These calculated values have been blurred a little, so none is exact

The fluorine–gallium complex (FO–GaAl) in θ-Al2O3 [#12] was studied in approximate DFT-HSE06, where its association energy (n-type limit, EF = Ec, isolated defects minus complex) equals 1.41 eV. Within approximate DFT-HSE06, the carbon–titanium complex (CSi–TiSi) in 4H-SiC [#186] is found to have an association energy (neutral pair from neutral constituents, isolated defects minus complex) of -0.2 eV. Within approximate DFT-HSE06, Si on Ga's site next to a vacancy of Ga in wurtzite GaN [P63mc] is found to have an association energy (n-type limit, EF = Ec, isolated defects minus complex) of 1.62 eV. Within approximate DFT-HSE06, the carbon–scandium complex (CO–ScHf) in HfZrO4 [#7] (an ordered alloy) is found to have an association energy (n-type limit, EF = Ec, isolated defects minus complex) of -1.1 eV. Within approximate DFT-HSE06, the beryllium–vacancy complex (BeB–VB) in h-BN (remark: Be_B–v_B(-4) may not be converged; Be_B–v_B can rearrange into a lower defect; v_B(-3) may not be converged; v_B can rearrange into a lower defect) is found to have an association energy ((Be_B–v_B)⁻⁴ from Be_B⁻¹ + v_B⁻³, isolated defects minus complex) of -1.44 eV. Within approximate DFT-HSE06, the hafnium–silicon complex (HfZr–SiZr) in m-ZrO2 is found to have an association energy (Fermi level at the host's own trapped hole's level, isolated defects minus complex) of -0.31 eV. The fluorine–nitrogen complex (FO–NO) in monoclinic Ga2O3 was studied in approximate DFT-HSE06 (remark: F_O–N_O(+4) may not be converged), where its association energy ((F_O–N_O)⁺⁴ from F_O⁺¹ + N_O⁺³, isolated defects minus complex) equals -0.94 eV.